Estimates, from a fitted model

# ML-estimated modulus of compression [GPa]; ML-estimated formation enthalpy [eV/atom]; ML-estimated Debye temperature θ_D [kelvins]; ML-estimated atomic volume [Å³]
Ta₅O₆ 269 -2.16 417 11.49
Ba₂FeCl₆ 30.6 -2.33 206 26.3
Rb₃Mn₂Br₇ 16.7 -1.67 147 33.1
AsOs 215 -0.10 322 15.30
CaNiAsCl 54 -1.29 258 20.1
Tl0.85Ag0.15Se [I4/mcm] 28.4 -0.28 131 28.1
Eu₅Si₂GeO₈ 90 -3.06 350 15.75
Pr₂Zr₂S₇ 80 -2.11 309 22.0
LuCr₄Ge₂ 114 -0.29 369 15.09
MgHg2Br6 15.7 -0.95 119 31.5
Fe₂Ag₂H₈C₄Cl₂O₁₃ 38.0 -1.11 303 11.42
Tb0.94Er0.06P 95 -1.75 350 23.0
Fe₀.₆₄Cr₀.₃₆As₂ 122 -0.24 422 15.66
Mg₂.₇Ge₀.₃Sb₀.₉₉₅As₀.₉₉₅Te₀.₀₁ 48.4 -0.53 270 24.2
MnCoS 91 -0.61 352 14.09
Li₂IBrO₃ 24.4 -1.27 232 16.80
LaIr4P12 181 -0.78 439 15.89
SrLi6Mg 14.6 -0.02 266 25.0
NaYbP6O17 49.9 -2.65 431 13.13
MnS2O4 40.5 -1.53 343 14.33
KY2MnO7 95 -2.69 414 13.61
N₃O 8.1 0.37 206 13.73
cesium trifluorozincate 43.3 -2.86 272 17.15
SiB2O5 85 -2.87 748 10.45
Dy₂Mg₂TiO₇ 150 -3.50 522 11.64
hexagonal rhodium monosulfide [P6₃/mmc] 158 -0.46 366 14.46
cubic InN₂ [Pa3̄] 177 0.32 485 11.44
NdBr3O9 37.7 -0.70 257 15.43
Ag₀.₇Cd₀.₃ 83 -0.04 216 17.88
Ba₃Os₀.₀₆Mo₀.₉₄NbO₈.₅ 71 -2.94 322 15.25
Gd₅La₁₁O₂₄ 120 -3.75 357 16.76
Si(Cr₃O₄)₂ 143 -2.19 529 10.72